Task: estimate the ML model of a dielectric-dependent hybrid with spin–orbit coupling result for the β-Ga2O3–β-AlGaO3 heterointerface (substrate: β-In0.25Ga1.75O3(001)) (remark: this method failed a lab check).
Answer: conduction band lineup (second layer measured from the first layer) 0.85 eV

Q: What does an ML model of the study of adsorption in HSE06+D4 (starting from r2SCAN's structures) give for the (101) surface of In3PdRh (I4/mmm)?
A: The sulfur adsorption energy E_ads at the HSE06-D4 level is -1.03 eV.

Q: What does ML-r2SCAN+rVV10 with HSE06 band edges give for tetragonal Ba4As2O(001) with a monoclinic Mg3P2O8(011) overlayer?
A: The valence band lineup (film measured from the substrate) is -5.14 eV.

Task: estimate the ML-DFT (r2SCAN) result for the (001) surface of strontium copper tungstate (I4/m) (from the bulk band edges).
Answer: ionization potential (IP) 3.58 eV

Q: What does ML-r2SCAN with HSE06 band edges give for interstitial Cd in MgAl2O4 (P4/mbm) (in the growth that favours it most) (remark: further charges may be stable)?
A: The defect formation enthalpy with the Fermi energy at midgap is 6.33 eV.

Task: estimate the ML-DFT (r2SCAN) result for the (102) surface of Pd5Cu (P4/mmm).
Answer: specific surface energy 1.64 J/m2

Q: What does ML-r2SCAN+rVV10 with HSE06 band edges give for Pm-3m SrTiO3(100) on R-3m SnSb2Te4(0001)?
A: The valence band lineup (film measured from the substrate) is -1.83 eV.

Q: What does ML-DFT (r2SCAN) give for a dilute La impurity in copper?
A: The heat of solution with respect to the pure elemental solute is 2.32 eV.

Q: What does ML-DFT (r2SCAN) give for TaPd3 (P-6m2)?
A: The B_0 is 220 GPa.

Q: What does ML-DFT (r2SCAN) give for Ca2Sc6Ag5Pd8Au15 (R3m)?
A: The formation enthalpy is -0.61 eV/atom.

Task: estimate the ML-DFT (r2SCAN) result for a neutral Ta monovacancy in Rh2TaIn (I4/mmm) (under tantalum-rich conditions).
Answer: formation energy E_f 1.59 eV

Task: estimate the ML-QSGW result for Bi2HfTeO8 (P-1).
Answer: predicted band gap 5.11 eV

Task: estimate the ML-r2SCAN+U result for PbCoPaO5 (C2/c).
Answer: electron band mass 24.7 mₑ

Q: What does ML-DFT (r2SCAN) give for a neutral Se monovacancy in Rb8Sb3AsSe2 (P21/m) (under selenium-rich conditions)?
A: The formation energy E_f is 4.00 eV.

Task: estimate the ML-DFT (r2SCAN) result for Ba2NbO3N (Pnma).
Answer: electron band mass 0.99 mₑ

Q: What does ML-r2SCAN with HSE06's shift give for a-SiMgON (37.9 at.% Si, 2 at.% Mg, 24.6 at.% O and 35.5 at.% N) (remark: a learned potential made the glass; this method failed a lab check)?
A: The predicted Tauc optical gap is 4.99 eV.

Q: What does ML-DFT (r2SCAN) give for Zr14Cu7Ag10Hg (Cm)?
A: The free-carrier plasma frequency is 2.08 eV.

Task: estimate the ML-r2SCAN+rVV10 result for Fm-3m Ir(100) on P63/mmc YCuO2(10-10) (remark: this method failed a lab check).
Answer: work of separation W_sep 1.80 J/m2

Task: estimate the ML-hybrid DFT (HSE06) result for C8H9CoN5O3S (P-1).
Answer: predicted band gap 3.40 eV

Q: What does ML-HSE06 with spin–orbit coupling give for the Ga0.4375In0.5625As–Cd0.5625Zn0.4375Se heterointerface (substrate: InAs(001)) (remark: this method failed a lab check)?
A: The valence band lineup (first layer measured from the second layer) is 0.79 eV.

Q: What does ML-DFT (r2SCAN) give for CsBa9AgGeAs2 (Amm2)?
A: The resistivity ρ at 300 K is 148 μΩ-cm.

Task: estimate the ML-r2SCAN+rVV10 result for CaN2 (Pa-3).
Answer: B_0 77 GPa

Q: What does ML-r2SCAN with HSE06's shift give for amorphous bismuth tellurium tantalum oxide (Te/(Bi+Te+Ta) = 0.16, Ta/(Bi+Te+Ta) = 0.1) (remark: a learned potential made the glass; this method failed a lab check)?
A: The predicted Tauc optical gap is 3.36 eV.

Q: What does ML-hybrid DFT (HSE06) give for MoO(As2O7) (Pnma)?
A: The predicted band gap is 3.82 eV.

Q: What does an ML model of a dielectric-dependent hybrid with spin–orbit coupling give for the BaTi0.75Sn0.25O3–KNb0.5Ta0.5O3 heterointerface (substrate: KNbO3(001)) (remark: this method failed a lab check)?
A: The valence band lineup (first layer measured from the second layer) is 0.00 eV.

Q: What does ML-DFT (r2SCAN) give for Ag2PtIn8 (P4/mmm)?
A: The predicted band gap is 0.00 eV.

Task: estimate the ML-r2SCAN+rVV10 result for the orthorhombic FeSe2(010)/hexagonal NiAs(10-10) interface (remark: this method failed a lab check).
Answer: work of separation W_sep 1.11 J/m2

Task: estimate the ML-DFT (PBEsol) result for the (123) surface of ZrZn2Ga (Immm).
Answer: work function φ 4.19 eV

Task: estimate the ML-r2SCAN+rVV10 result for BiAlTe3 (P21/m).
Answer: effective mass of a hole (m*_h) 0.67 mₑ

Task: estimate the ML-r2SCAN+rVV10 result for C7H7ClN4 (P21/c).
Answer: electron band mass 5.2 mₑ

Task: estimate the ML model of the study of a defect (r2SCAN, against HSE06's band edges) result for interstitial H in LiNbO2 (P63/mmc) (remark: further charges may be stable).
Answer: E_f(defect) at E_F = (E_V + E_C)/2 for the most favorable chemical potentials 2.83 eV

Task: estimate the ML-DFT (r2SCAN) result for amorphous SiO2 covered by crystalline La3HfN4 (remark: a learned potential made the glass; this method failed a lab check).
Answer: gate electrode EWF 3.05 eV